## Hf1 Li2 S1 Se3 Sn1 (0001) [P$\bar{3}$]
an ML model of the study of adsorption in HSE06 (starting from r2SCAN's structures) results
F adsorption energy (HSE06): 0.47 eV

## Li11 Sb5 Ti1 (101) [Cm]
ML-RPBE results
RPBE-calculated hydrogen adsorption energy ΔE_H*: -0.03 eV

## DyZrPd6 [P4/mmm], (001) surface
ML-RPBE results
E$_{ads}$ of OH (RPBE): -0.83 eV

## Ca2 Si1 Zn1 (10$\bar{1}$) [P2$_{1}$/m]
ML-r2SCAN results
hydrogen adsorption energy calculated with the r²SCAN functional: -0.52 eV